Machine-learning estimates, not calculations

At the ML-estimated r2SCAN+rVV10 level, a VNi3 (101)/NaCl (100) stack (remark: this method failed a lab check: work of separation) shows a work of separation of 1 J m-2.
At the ML-estimated r2SCAN+rVV10 level, the Pd (111)/Nb2C (01−12) interface (remark: this method has passed no lab check, and failed one on pairs that react) shows a work of separation of 4.1 J m-2.